Provenance: each value below was estimated by a machine-learned model emulating the named method, and none was calculated or measured. Some random noise has been added.

Estimated r2SCAN+rVV10 predicts the relaxed film-substrate work of separation for an interface holding fluorine at a dose of 1.4e15 cm^-2 between Pd (111) and RuO2 (110) (rutile type) (remark: this method has passed no lab check, and failed one on pairs that react) to be 1.4 J/m2.
Within estimated r2SCAN+rVV10, the relaxed separation work for a layer of Ag (111) on a substrate of WB (112) (α-MoB type) with 1.0e15 atoms/cm² of zirconium sandwiched between them (remark: this method has passed no lab check, and failed one on pairs that react) comes to about 3.0 J/m2.
For the interface between Ta (110) and Ni2Si (100) (Co2Si type) containing 6.4 atoms/nm² of oxygen (remark: this method has passed no lab check, and failed one on pairs that react), estimated r2SCAN+rVV10 gives the relaxed separation energy per unit area as 1.8 J/m2.
Density functional theory with estimated r2SCAN+rVV10 puts the work of adhesion (energy per area to part the interface into relaxed surfaces, leaving the impurity where the energy is lower) for WO3 (010) (monoclinic tungsten trioxide type) covered first with 6.3 atoms/nm² of hydrogen and then with CuPd (110) (remark: this method failed a lab check: a work of adhesion's change between two substrates) at 0.6 J/m2.
Within the estimated r2SCAN+rVV10 approximation, the work of separation for Cu (111) on HfO2 (-111) (baddeleyite structure) with magnesium at 0.56 monolayer coverage between them (remark: this method failed a lab check: a work of adhesion's change between two substrates) takes the value 1.4 J/m2.
Q: What is the estimated r2SCAN+rVV10 relaxed separation work for the TiN (001)/V2C (110) (ζ-Fe2N type) junction incorporating sulfur impurities at 7.3e14 cm⁻² (remark: this method has passed no lab check, and failed one on pairs that react)? A: 1.1 J/m2.
Checked the estimated DFT (r2SCAN) relaxed film-substrate work of separation for Cu (111) on TiN (110) (rock salt type) with 7.9 atoms/nm² of sulfur trapped beneath the film (remark: not checked against measurements) and got about 1.4 J/m2.
The estimated DFT (r2SCAN) result for the relaxed adhesion energy (work per area to split the interface, minimized over which surface keeps the impurity) of an overlayer of Rh (111) on Si-terminated La2SiO5 (010) (X1 oxyorthosilicate type) with 4.8 oxygen atoms per square nanometre at the buried interface (remark: not checked against measurements) is 0.6 J/m2.
With estimated DFT (r2SCAN), the work of separation after relaxation for V (110) in contact with Ti5Si3 (10-10) (Mn5Si3 type) across an interface containing 6.6 atoms of aluminum per square nanometre (remark: not checked against measurements) is 2.71 J/m2.
The estimated r2SCAN+rVV10 result for the work of separation (relaxed separated slabs minus the joined interface, per unit area, with the impurity on its preferred side) of an interface holding nitrogen at a coverage of 0.38 ML between TiN (001) and ZrO2 (100) (polar orthorhombic hafnia structure) (remark: this method failed a lab check: a work of adhesion's change between two substrates) is 1.68 J/m2.
When Al (111) on HfO2 (101) (tetragonal zirconia structure) with 6.7 nitrogen atoms per square nanometre where the two meet (remark: this method failed a lab check: a work of adhesion's change between two substrates) is treated with estimated r2SCAN+rVV10, the work of separation (relaxed, with the impurity staying on whichever surface gives the lower energy) is 1.94 J/m2.
Modelling Ru (0001) on BaO-terminated BaZrO3 (001) (cubic perovskite type) with 9.5 atoms/nm² of nitrogen where the two meet (remark: not checked against measurements) with estimated DFT (r2SCAN), one finds that the impurity-modified work of separation is about 0.7 J/m2.
Modelling the Bi (0001)/Mo-terminated SrMoO3 (001) (cubic perovskite type) junction incorporating carbon at a coverage of 1.50 ML (remark: this method has passed no lab check, and failed one on pairs that react) with estimated r2SCAN+rVV10, one finds that the interfacial work of separation (both surfaces relaxed, impurity retained by the one that binds it more strongly) is 0.6 J/m2.
The value we adopt for the estimated r2SCAN+rVV10 interfacial work of separation (both surfaces relaxed, impurity retained by the one that binds it more strongly) of ZrO2 (-111) (baddeleyite structure) coated with CoAl (110), with 3.0e14 atoms/cm² of boron at the boundary (remark: this method failed a lab check: a work of adhesion's change between two substrates) is 1.2 J/m2.
[estimated r2SCAN+rVV10] The relaxed interfacial work of separation for the Sn (100)-on-CeO2 (111) (fluorite type) interface carrying 10.5 atoms/nm² of chlorine (remark: this method failed a lab check: a work of adhesion's change between two substrates) is 0.5 J/m2.
We report the estimated DFT (r2SCAN) interfacial work of separation (both surfaces relaxed, impurity retained by the one that binds it more strongly) for the interface between Rh (001) and In2O3 (110) (bixbyite structure) containing 3.4 oxygen atoms per square nanometre (remark: not checked against measurements) as about 1.10 J/m2.
At the estimated DFT (r2SCAN) level, the relaxed work of separation (cost per unit area of detaching the film, with the impurity on the more favourable face) for CuPd (110) on HfO2 (101) (tetragonal zirconia structure) with a sheet density of 5.6e14 fluorine atoms per cm² trapped beneath the film (remark: not checked against measurements) is 1.02 J/m2.
Evaluating the relaxed film-substrate work of separation for YAlO3 (100) (orthorhombic perovskite type) covered first with hydrogen at 1.18 monolayer coverage and then with In (101) (remark: this method failed a lab check: a work of adhesion's change between two substrates) with estimated r2SCAN+rVV10 gives about 0.5 J/m2.
